ML estimates

K2CdO2 (potassium cadmium oxide) (space group Pbcn), F_O center by ML-r2SCAN with HSE06 band edges (remark: further charges may be stable) → transition level above valence band (+1/0) 2.53 eV
Be5PoTe4 (space group I-4m2), Te_Po center by ML-r2SCAN with HSE06 band edges (remark: further charges may be stable) → transition level above valence band (+1/0) 0.01 eV
Eu7HoV8O32 (europium holmium vanadium oxide) (space group P1), Eu_i center by ML-r2SCAN with HSE06 band edges (remark: further charges may be stable; 4f levels left out) → transition level above valence band (+1/0) 2.69 eV
Cu3PSe4 (copper selenophosphate) (space group I-42m), Zn_Cu center by ML-HSE (remark: further charges may be stable) → transition level above valence band (+1/0) 0.92 eV